Estimated by a model fitted to DFT

{"formula": "4H-SiC", "case": "Bi_Si substitution paired with titanium in place of one silicon atom", "xc": "ML-predicted HSE06", "binding energy, neutral complex from neutral partners [eV]": 0.29}
{"formula": "monoclinic HfO2", "case": "nearest-neighbour configuration of the Mn interstitial and one Sn atom in place of a host Hf atom", "xc": "surrogate HSE06", "binding energy for Sn_Hf(0) + Mn_i(+5) → Sn_Hf–Mn_i(+5) [eV]": 0.2}